| Formula | Method | Remark | φ_Bn [eV] |
|---|---|---|---|
| Si(111) covered by Cu3Se2 | ML-r²SCAN with HSE06 band edges | this method failed a lab check | 0.52 |
| In2AsP(001) covered by Zr3Si2 | ML-r²SCAN with HSE06 band edges | this method failed a lab check | -0.02 |
| Pt2Te3 on AlN(10-10) | ML-r²SCAN with HSE06 band edges | this method failed a lab check | 3.14 |
| InGaAs2(110) covered by Nb3Au | ML-r²SCAN with HSE06 band edges | this method failed a lab check | -0.08 |